Properties predicted by machine learning for known or invented materials

We ran ML-r2SCAN+rVV10 with HSE06 band edges on the CuAu(101)–HfSiO4(100) interface and found that its electron barrier is 2.86 eV. When the CoAl(110)–HfSiO4(100) interface is calculated with ML-r2SCAN+rVV10 with HSE06 band edges, the electron barrier is 2.63 eV. We ran ML-r2SCAN+rVV10 with HSE06 band edges on the Ir(111)–NaTaO3(010) interface and found that its electron barrier is 0.99 eV. We ran ML-r2SCAN+rVV10 with HSE06 band edges on Sn(100) on MgTiO3(0001) (ilmenite structure) and found that its electron barrier is 1.94 eV. When Ru(0001) on Bi2O3(010) (bismite structure) is calculated with ML-r2SCAN+rVV10 with HSE06 band edges, the electron barrier is 1.17 eV. We ran ML-r2SCAN+rVV10 with HSE06 band edges on Ru(0001) on TiO2(110) (rutile structure) and found that its electron barrier is 0.52 eV. When Ni(001) on LaInO3(001) (orthorhombic perovskite structure) is calculated with ML-r2SCAN+rVV10 with HSE06 band edges, the electron barrier is 1.45 eV. We ran ML-r2SCAN+rVV10 with HSE06 band edges on the La(111)–Sc2Si2O7(111) interface and found that its electron barrier is 1.36 eV. When the Ni(111)–YTaO4(010) interface is calculated with ML-r2SCAN+rVV10 with HSE06 band edges, the electron barrier is 1.24 eV. We ran ML-r2SCAN+rVV10 with HSE06 band edges on Y(0001) on YOF(0001) (rhombohedral oxyfluoride structure) and found that its electron barrier is 1.42 eV. We ran ML-r2SCAN+rVV10 with HSE06 band edges on the AgMg(110)–α-silicon nitride-structured Si3N4(0001) interface and found that its electron barrier is 3.69 eV. We ran ML-r2SCAN+rVV10 with HSE06 band edges on the Ag(001)–AlN(11−20) interface and found that its electron barrier is 2.97 eV.